Calculated results with some random noise added

approximate HSE06 run on HfO2 (Pca21), La in place of one Hf atom paired with a H atom at an interstitial site finished: binding energy (positive if they attract) (between neutral defects) = 4.77 eV
approximate HSE06 run on 2H-WSe2, Mo occupying one W site as a nearest neighbour of a vacancy on the Se sublattice finished: binding energy (positive if they attract) (Mo_W(0) + v_Se(-1) → Mo_W–v_Se(-1)) = 0.15 eV
approximate HSE06 run on HfZrO4 (Pc), La_Hf-Ti_Hf complex, an ordered alloy finished: reaction energy gain for La_Hf(-1) + Ti_Hf(-2) → La_Hf–Ti_Hf(-3) = -0.14 eV
approximate HSE06 run on α-Al2O3 (R-3c), complex of a vacancy on the Al sublattice and Ga on the Al sublattice at nearest-neighbour separation (remark: Ga_Al–v_Al can rearrange into a lower defect; v_Al can rearrange into a lower defect) finished: binding energy (positive if they attract) (Ga_Al(0) + v_Al(0) → Ga_Al–v_Al(0)) = 0.22 eV